According to ML-DFT-r2SCAN, the Y-Ir-Ga compound YIr2Ga2 (P4/nmm, tetragonal) has an incompressibility of 160 GPa.

According to ML-DFT-HSE06, rubidium potassium aluminum fluoride (Rb2KAlF6) (P-1, triclinic) has an ε∞ of 1.96.

According to ML-r2SCAN+rVV10 with HSE06 band edges, Cmcm SrSn(111) on Pm-3m K3OI(100) (remark: this method failed a lab check) has an n-type Schottky barrier height of 0.10 eV.

At the ML-DFT-r2SCAN level, the (231) surface of Th-Pb compound Th4Pb (I4/m, tetragonal) shows an E_vac − EF of 3.37 eV.

According to ML-DFT-HSE06, amorphous La35Si32Al18Y15 oxide (remark: a learned potential made the glass) has a predicted energy gap including band tails of 5.59 eV.

At the ML-DFT-r2SCAN level, amorphous SiO2/HfO2 with an oxide layer of Ho (remark: a learned potential made the glass; this method failed a lab check; the HfO2 is largely crystalline) shows a threshold voltage shift ΔVth of -0.340 V.

According to ML-r2SCAN+rVV10, amorphous Sb42As17Se41 (remark: a learned potential made the glass) has a Young's modulus of 22.6 GPa.

According to an ML model of the study of a defect (r2SCAN+rVV10, against HSE06's band edges), interstitial H in Hg2CdTe2S (Cmc21) (remark: further charges may be stable) has a formation energy of the defect with the Fermi level at mid-gap, under growth conditions that favour it of 1.00 eV.